Estimated by a model fitted to DFT

the BaTe(100) [Fm-3m]/BaSrTi2O6(110) [I4mm] [perovskite (100)] interface was studied in ML-estimated r2SCAN+rVV10, where its work of separation equals 0.65 J/m². Within ML-estimated r2SCAN+rVV10, the TaSi2(0001) [P6_422]/RbTbSe2(10-14) [R-3m] interface (remark: this method failed a lab check: work of separation) is found to have a work of separation of 0.98 J/m². the PtAl(100) [P2_13]/SiO2(001) [I-42d] interface was studied in ML-estimated r2SCAN+rVV10 (remark: this method failed a lab check: work of separation), where its work of separation equals 2.4 J/m². Within ML-estimated r2SCAN+rVV10, I4/mmm WSi2(001) on P63mc ZnO(10-10) (remark: this method failed a lab check: work of separation) is found to have a work of separation of 2.41 J/m². the Bi(0001) [R-3m]/MnAl(001) [P4/mmm] interface was studied in ML-estimated r2SCAN+rVV10, where its work of separation equals 1.47 J/m². Within ML-estimated r2SCAN+rVV10, the HfIr3(100) [Pm-3m]/Rb2S(110) [Fm-3m] interface (remark: this method failed a lab check: work of separation) is found to have a work of separation of 1.49 J/m². Within ML-estimated r2SCAN+rVV10, the Sn(110) [I4_1/amd]/MnTe(0001) [P6_3/mmc] interface (remark: this method failed a lab check: work of separation) is found to have a work of separation of 0.64 J/m². Within ML-estimated r2SCAN+rVV10, the Pt2Si(101) [I4/mmm]/HfMo2(111) [Fd-3m] interface is found to have a work of separation of 4.16 J/m². the BeO(11-20) [P6_3mc]/BeF2(10-11) [P3_121] interface was studied in ML-estimated r2SCAN+rVV10, where its work of separation equals 0.66 J/m². Within ML-estimated r2SCAN+rVV10, the TaSb2(001) [C2/m]/ZnV2O6(10-1) [C2/m] interface (remark: this method failed a lab check: work of separation) is found to have a work of separation of 2.08 J/m². Within ML-estimated r2SCAN+rVV10, the NbIr3(110) [Pm-3m]/Ca3WO6(001) [P2_1/c] interface (remark: this method failed a lab check: work of separation) is found to have a work of separation of 2.16 J/m². the NaN3(11-20) [R-3m]/NiSi3P4(100) [I-42m] interface was studied in ML-estimated r2SCAN+rVV10, where its work of separation equals 0.2 J/m². Within ML-estimated r2SCAN+rVV10, I41/amd Sn(110) on Fm-3m DyH2(110) is found to have a work of separation of 1.29 J/m². Within ML-estimated r2SCAN+rVV10, P213 CoSi(110) on Pm-3m HoHg(110) is found to have a work of separation of 2.71 J/m². Within ML-estimated r2SCAN+rVV10, Fm-3m Ag(100) on F-43m CdS(110) (remark: this method failed a lab check: work of separation) is found to have a work of separation of 0.95 J/m². the Nb3Au(111) [Pm-3n]/ZnS(10-10) [P6_3mc] [4H polytype] interface was studied in ML-estimated r2SCAN+rVV10 (remark: this method failed a lab check: work of separation), where its work of separation equals 2.24 J/m².